# Predictions of a model fitted to DFT for real and hypothetical materials (not first-principles results)

| compound | method | remark | result |
|---|---|---|---|
| Zn₀.₅₆₂₅Mg₀.₄₃₇₅S₀.₃₇₅Te₀.₆₂₅/In₀.₆₂₅Ga₀.₃₇₅As₀.₄₃₇₅Sb₀.₅₆₂₅ heterojunction, (001) orientation, at the in-plane lattice constant of GaSb | ML-HSE06 + spin-orbit coupling | this method failed a lab check | VBO (Zn₀.₅₆₂₅Mg₀.₄₃₇₅S₀.₃₇₅Te₀.₆₂₅ − In₀.₆₂₅Ga₀.₃₇₅As₀.₄₃₇₅Sb₀.₅₆₂₅) -0.98 eV |
| Ga₀.₅Al₀.₅As/Ge₀.₅Si₀.₅ heterojunction, (110) orientation, at the in-plane lattice constant of Ge | ML-HSE06 + spin-orbit coupling | this method failed a lab check | VBO (Al₀.₅Ga₀.₅As − Si₀.₅Ge₀.₅) -0.55 eV |